Estimates, from a fitted model

# ML-estimated band gap [eV]; ML-estimated Young modulus [GPa]
Cs2AgBiI3.1Br2.9 | 2.05 21.7
Li0.9K0.1F | 12.26 94
KBeBi | 0.54 46.7
WFe3O6 | 1.67 133
SnRe0.001Se1.999 | 1.18 46.4
Pnma SrH2Br2S | 5.10 28.5
Cs2AgBiBr1.2Cl4.8 | 2.69 24.7
WPr3O6Br3 | 3.27 107
ZnNaN | 1.43 128
Ba3P4In2 | 1.34 62
SrY2NiO5 | 2.47 184
AgCeKS3 | 1.86 43.8
cubic Li0.95Cs0.05Cl (Fm-3m) | 9.01 45.9
GdAgGeSe4 | 1.76 49.4
Ca0.3MgTi2Zn0.7O6 | 3.51 233
Cu5Pb3V2O16 | 1.87 80